Rough figures, taken from calculations and perturbed at random

| Formula | Symmetry | Case | Method | Remark | Result |
|---|---|---|---|---|---|
| β-trisilicon tetranitride | - | boron–oxygen defect pair (B(Si)–O(N)) | approximate DFT-HSE06 | the host may rearrange around O_N(0) | pair binding energy (energy cost of separating the pair) for neutral defects 5.16 eV |
| monoclinic gallia | - | fluorine–silicon defect pair (F(O)–Si(Ga)) | approximate DFT-HSE06 | - | pair binding energy (energy cost of separating the pair) for neutral defects -0.84 eV |
| alpha-germanium | - | aluminum–aluminum defect pair (Al(Ge)–Al(Ge)) | approximate DFT-HSE06 | Al_Ge–Al_Ge(0) may not be converged | pair binding energy (energy cost of separating the pair) for neutral defects -0.43 eV |
| α-quartz germanium oxide | - | vacancy–hydrogen defect pair (V(O)–H(i)) | approximate DFT-HSE06 | the host may rearrange around H_i(-1) | pair binding energy (energy cost of separating the pair) for n-type limit, E_F = E_c 0.28 eV |
| monoclinic HfO2 | P21/c | Al on Hf's site next to Ba on Hf's site | approximate DFT-HSE06 | - | pair binding energy (energy cost of separating the pair) for E_F = E_v + E_g/2 0.37 eV |
| MgO (magnesia) | Fm-3m, No. 225 | hydrogen–hydrogen defect pair (H(i)–H(i)) | approximate DFT-HSE06 | - | pair binding energy (energy cost of separating the pair) for (H(i)–H(i))^× from H(i)′ + H(i)^• 2.25 eV |
| monoclinic zirconium oxide | P21/c, No. 14 | gallium–vacancy defect pair (Ga(Zr)–V(O)) | approximate DFT-HSE06 | - | pair binding energy (energy cost of separating the pair) for E_F = E_v + E_g/2 1.25 eV |